Machine-learning estimates, not calculations

low quartz (O₂Si), S–Be defect pair (SO–BeSi)
functional: ML-predicted HSE06
binding energy of the complex (> 0 is attractive) for Be_Si (q = 0) + S_O (q = 0) → (Be_Si-S_O) (q = 0): 4.26 eV

ferroelectric orthorhombic HfO₂, Hf–Y defect pair (Hfᵢ–Y_Hf)
functional: ML-predicted HSE06
binding energy of the complex (> 0 is attractive) for Y_Hf (q = -1) + Hfᵢ (q = +3) → (Y_Hf-Hfᵢ) (q = +2): 0.82 eV

2H-AlN, Sn–Ga defect pair (SnAl–GaAl)
functional: surrogate HSE06
binding energy of the complex (> 0 is attractive) for Ga_Al (q = 0) + Sn_Al (q = -1) → (Ga_Al-Sn_Al) (q = -1): 0.06 eV

ordered Hf₀.₅Zr₀.₅O₂ (Pc, monoclinic), Be–vacancy defect pair (Beᵢ–Va_Zr), atomically ordered alloy
functional: estimated HSE06
binding energy of the complex (> 0 is attractive) for Va_Zr (q = 0) + Beᵢ (q = +2) → (Va_Zr-Beᵢ) (q = +2): 1.82 eV